Learned estimates of DFT results for known or invented materials.

## RuNbO4 (I4_1md), neutral oxygen vacancy defect, O-rich regime
ML-r²SCAN results
unrelaxed formation energy: 5.13 eV